Machine-learning estimates, not calculations

Formula	System	Functional	Result
A-type lanthanum sesquioxide	Re–Al defect pair (Re_La–Al_La)	ML-HSE06	binding energy (positive if they attract) (Al_La(0) + Re_La(0) → Al_La–Re_La(0)) 0.32 eV
indium monophosphide	W–Se defect pair (W_In–Se_P)	estimated HSE06	binding energy (positive if they attract) (Se_P(+1) + W_In(+1) → Se_P–W_In(+2)) -0.05 eV